Surrogate-model predictions

Task: estimate the ML-estimated hybrid DFT (HSE06) result for As on O's site next to Sn on Zr's site in monoclinic ZrO2 [P21/c].
Answer: binding energy (positive if they attract) (As_O(+5) + Sn_Zr(0) → As_O–Sn_Zr(+5)) 0.67 eV

Q: What does ML-predicted hybrid DFT (HSE06) give for C on O's site next to Ga on Al's site in θ-Al2O3 [C2/m]?
A: The binding energy (positive if they attract) (C_O(-1) + Ga_Al(0) → C_O–Ga_Al(-1)) is 0.39 eV.

Q: What does ML-hybrid DFT (HSE06) give for the lithium–nickel complex (Li_i–Ni_i) in elemental silicon-I?
A: The binding energy (positive if they attract) (Li_i(+1) + Ni_i(0) → Li_i–Ni_i(+1)) is 0.08 eV.

Q: What does ML-estimated hybrid DFT (HSE06) give for the phosphorus–copper complex (P_In–Cu_i) in zinc blende indium monophosphide?
A: The binding energy (positive if they attract) (P_In(0) + Cu_i(+1) → P_In–Cu_i(+1)) is 0.72 eV.

Task: estimate the surrogate hybrid DFT (HSE06) result for the calcium–iron complex (Ca_Y–Fe_i) in cubic yttrium sesquioxide [Ia-3].
Answer: binding energy (positive if they attract) (between neutral defects) 3.72 eV

Q: What does ML-hybrid DFT (HSE06) give for the iron–tellurium complex (Fe_C–Te_C) in 4H-carborundum?
A: The binding energy (positive if they attract) (Fe_C(0) + Te_C(+2) → Fe_C–Te_C(+2)) is 0.4 eV.

Task: estimate the ML-hybrid DFT (HSE06) result for the rhenium–vacancy complex (Re_In–V_O) in c-diindium trioxide.
Answer: binding energy (positive if they attract) (Re_In(+3) + v_O(+2) → Re_In–v_O(+5)) -1.76 eV

Q: What does estimated hybrid DFT (HSE06) give for the beryllium–sodium complex (Be_Sn–Na_i) in cassiterite (tin(IV) oxide)?
A: The binding energy (positive if they attract) (Be_Sn(-2) + Na_i(+1) → Be_Sn–Na_i(-1)) is 1.62 eV.

Q: What does ML-hybrid DFT (HSE06) give for Mg on Ga's site next to interstitial Na in wurtzite GaN [P63mc]?
A: The binding energy (positive if they attract) (Fermi level at the conduction band's bottom) is 0.61 eV.

Task: estimate the ML-hybrid DFT (HSE06) result for La on Ga's site next to interstitial vanadium (V, which isn't a vacancy) in β-Ga2O3 [C2/m].
Answer: binding energy (positive if they attract) (La_Ga(0) + vanadium_i(+1) → La_Ga–vanadium_i(+1)) 0.19 eV

Q: What does estimated hybrid DFT (HSE06) give for the carbon–lithium complex (C_O–Li_i) in α-quartz silicon(IV) oxide?
A: The binding energy (positive if they attract) (C_O(0) + Li_i(+1) → C_O–Li_i(+1)) is -0.04 eV.

Q: What does ML-predicted hybrid DFT (HSE06) give for Fe on Sn's site next to W on Sn's site in alpha-SnO [P4/nmm]?
A: The binding energy (positive if they attract) (Fe_Sn(0) + W_Sn(+1) → Fe_Sn–W_Sn(+1)) is 0.18 eV.

Task: estimate the ML-estimated hybrid DFT (HSE06) result for Be on C's site next to interstitial Mn in C [Fd-3m].
Answer: binding energy (positive if they attract) (Be_C(-1) + Mn_i(+1) → Be_C–Mn_i(0)) 4.7 eV

Q: What does ML-estimated hybrid DFT (HSE06) give for the germanium–phosphorus complex (Ge_La–P_O) in hexagonal lanthanum sesquioxide [P-3m1]?
A: The binding energy (positive if they attract) (Fermi level at the conduction band's bottom) is 0.81 eV.

Task: estimate the estimated hybrid DFT (HSE06) result for P on Ge's site next to interstitial N in diamond-cubic Ge [Fd-3m].
Answer: binding energy (positive if they attract) (P_Ge(+1) + N_i(0) → P_Ge–N_i(+1)) 0.42 eV

Q: What does ML-estimated hybrid DFT (HSE06) give for the gallium–fluorine complex (Ga_Ge–F_i) in argutite (germanium(IV) oxide)?
A: The binding energy (positive if they attract) (Ga_Ge(0) + F_i(+1) → Ga_Ge–F_i(+1)) is 0.6 eV.

Task: estimate the ML-hybrid DFT (HSE06) result for silicon replacing calcium neighboring vanadium at an interstitial site in α-calcium difluoride.
Answer: binding energy (positive if they attract) (Si_Ca(-2) + vanadium_i(0) → Si_Ca–vanadium_i(-2)) 2.86 eV

Task: estimate the estimated hybrid DFT (HSE06) result for the lithium–fluorine complex (Li_Zn–F_i) in wurtzite zinc monoxide [P63mc].
Answer: binding energy (positive if they attract) (Li_Zn(-1) + F_i(+1) → Li_Zn–F_i(0)) 1.35 eV

Q: What does estimated hybrid DFT (HSE06) give for the silicon–oxygen complex (Si_Ce–O_i) in cubic ceric oxide?
A: The binding energy (positive if they attract) (Si_Ce(0) + O_i(-2) → Si_Ce–O_i(-2)) is 0.84 eV.

Task: estimate the surrogate hybrid DFT (HSE06) result for the potassium–silicon complex (K_Hf–Si_Hf) in HfZrO4 (hafnium zirconate) [Pc] (long-range-ordered alloy).
Answer: binding energy (positive if they attract) (Fermi level at the host's own trapped hole's level) 1.07 eV

Task: estimate the ML-hybrid DFT (HSE06) result for the boron–yttrium complex (B_Ga–Y_Ga) in zinc blende gallium monoarsenide.
Answer: binding energy (positive if they attract) (B_Ga(0) + Y_Ga(0) → B_Ga–Y_Ga(0)) 0.18 eV

Q: What does ML-hybrid DFT (HSE06) give for the beryllium–oxygen complex (Be_B–O_As) in cubic boron monoarsenide [F-43m]?
A: The binding energy (positive if they attract) (Be_B(-1) + O_As(+1) → Be_B–O_As(0)) is 1.72 eV.

Task: estimate the ML-predicted hybrid DFT (HSE06) result for Al on W's site next to interstitial Fe in 2H-WS2 [P63/mmc].
Answer: binding energy (positive if they attract) (between neutral defects) 3.17 eV

Q: What does ML-estimated hybrid DFT (HSE06) give for the manganese–hydrogen complex (Mn_Al–H_i) in wurtzite aluminium nitride?
A: The binding energy (positive if they attract) (Fermi level at mid-gap) is 1.31 eV.